Surrogate-model predictions

crystal  symmetry  system  method  result
α-quartz SiO2  -  Al_Si-Te_O complex  ML-HSE06  binding energy evaluated at the valence band's top 4.33 eV
θ-Al2O3  C2/m  interstitial Li next to interstitial Li  estimated HSE06  association energy for Li_i(-1) + Li_i(+1) → Li_i–Li_i(0) 1.51 eV
polar orthorhombic HfO2  -  nearest-neighbour configuration of the Ca-on-Hf substitution and one Lu atom in place of a host Hf atom  ML-HSE06  binding energy with pair and constituents neutral 0.66 eV
c-Si  -  substitutional carbon atom paired with the vanadium interstitial  estimated DFT-HSE06  complex binding energy (C_Si (q = 0) + vanadiumᵢ (q = 0) → (C_Si–vanadiumᵢ) (q = 0), positive means attraction) 0.26 eV
β-Si3N4  -  nearest-neighbour pair of Y occupying one Si site and the Fe interstitial  ML-HSE06  binding energy for all-neutral constituents 3.38 eV
wurtzite GaN  -  substitutional F on the N site paired with a single Ga interstitial at nearest-neighbour distance  ML-predicted HSE06  fixed-charge binding energy for F_N(0) + Ga_i(+1) → F_N–Ga_i(+1) 1.75 eV
β-Ga2O3  -  one Si atom in place of a host Ga atom and C at a site normally held by Ga side by side  estimated HSE06  binding energy associated with C_Ga(+2) + Si_Ga(+1) → C_Ga–Si_Ga(+3) -0.17 eV
zinc-blende SiC  -  Se_Si substitutional defect adjacent to a single F atom replacing Si  ML-estimated HSE06  pair binding energy (F_Si(0) + Se_Si(+1) → F_Si–Se_Si(+1)) 1.97 eV
w-AlN  -  P_N-Si_Al complex  surrogate HSE06  binding energy associated with P_N(+1) + Si_Al(+1) → P_N–Si_Al(+2) -0.33 eV
BN  F-43m  nearest-neighbor pair of Si replacing a B atom and a C atom occupying a N site  ML-estimated HSE06  binding energy (positive if they attract) (C_N(0) + Si_B(+1) → C_N–Si_B(+1)) 0.27 eV